formula, symmetry, method, imaginary part of the dielectric function at 633 nm
Tm5MgZnS8, No. 107, ML-r2SCAN+rVV10, 3
Pd15Sb4Te, Imm2, ML-DFT (r2SCAN), 18